Machine-learning estimates, not calculations

1. cubic Ba3SnO(100) grown on anti-ThCr2Si2-type Gd2BiO2(001): surrogate r2SCAN+rVV10 work of separation 1.8 J/m²